Rough figures, taken from calculations and perturbed at random.

Going by approximate r²SCAN, the migration barrier for 3D percolation for Mg migration by the vacancy mechanism in Rh (Fm-3m, fcc, on Rh's site, paired with a vacancy of Rh) should be about 2.17 eV.
For reference, the approximate HSE06 with spin–orbit coupling valence band offset (GaSb relative to AlSb) for GaSb/AlSb on Al0.75Ga0.25Sb(001) is about 0.61 eV.
In approximate r2SCAN (Ansatz, on a learned potential's structure, mesh ang: 15), the segregation energy normalized by the number of defects associated with a Σ27(115) grain boundary in Cu with S for its roomy atom, in a 2-fold cell is about -0.62 eV.
[approximate HSE] The E_bind for neutral pair from neutral constituents (isolated defects minus complex) for a tellurium–zinc defect pair (Te_P–Zn_Ga) in zinc blende gallium monophosphide (F-43m) is about 2.51 eV.
System: Sb in place of Ge or Si at the interface of Ge on Si(110) (0.8×10¹⁴ per cm²); functional: approximate r²SCAN; E(impurity at interface) − E(impurity in bulk Ge): 0.01 eV.
Note that the approximate r2SCAN (VASP, unrelaxed, k points: 4, spin orbit: False) segregation energy with respect to a bulk site for Sn_Si at the a-Ni0.50Si0.50/Si contact (plane 3, site 3, 4 Si neighbours, sample 4) is -0.35 eV.
Going by approximate r²SCAN, the change in band offsets (germanium relative to silicon) for Sn substituting for Ge or Si at the Ge/Si(111) heterointerface (1.95×10¹⁴ per cm²) should be 0.0 eV.
Approximate HSE puts the charge-state transition level (+1/0) under the CBM for a nitrogen–sulfur defect pair (N_Si–S_Si) in diamond cubic elemental silicon (Fd-3m) at -0.1 eV.
The approximate HSE06 with spin–orbit coupling number for the ΔΦ_Bn of P for Si in plane 1 (site 1, with 1 Ti, 1 Ge and 2 Si as neighbours) at a contact of amorphous Ti0.50(Si,Ge)0.50 on Si0.5Ge0.5, sample 3 is about 0.02 eV.
Within approximate r2SCAN+rVV10 with HSE06 band edges, the conduction band offset (SiO2 relative to CaMg2Sb2) for SiO2(101) (I-42d)/trigonal CaMg2Sb2(10-11) comes to 0.96 eV.
For cubic SrTiO3(110)/rhombohedral CaPtF6(01-12), the valence band offset (SrTiO3 relative to CaPtF6) expected from approximate r2SCAN+rVV10 with HSE06 band edges is about 1.54 eV.
Note on GaP/GaAsP (75% P) on GaP(001): valence band offset (GaP relative to GaAs0.25P0.75) with approximate HSE06 with spin–orbit coupling is about -0.4 eV.
As for a sulfur–vacancy defect pair (S_O–Vac_Hf) in m-hafnium(IV) oxide (remark: the host may rearrange around S_O–v_Hf(+4); S_O–v_Hf(0) can rearrange into a lower defect; S_O–v_Hf can rearrange into a lower defect), the charge-state transition level (+4/0) referenced to the VBM with approximate PBE0 comes out at about 2.18 eV.
Turning to a boron–vacancy defect pair (B_C–Vac_Si) in 4H-carborundum (remark: B_C–v_Si(0) can rearrange into a lower defect; B_C–v_Si can rearrange into a lower defect), the approximate HSE charge-state transition level (+3/0) under the CBM amounts to about 2.9 eV.
For the migration energy for two-dimensional diffusion in the (0 0 1) plane for interstitial hydrogen diffusion in carborundum (P63mc, 4H, charge state +1), the approximate r²SCAN value is about 0.66 eV.
The approximate HSE data give the E_bind for p-type limit, E_F = E_v (isolated defects minus complex) for P on Si's site next to a vacancy of Si in α-quartz SiO2 (P3221) (remark: P_Si–v_Si(+1) may not be converged) as 0.59 eV.
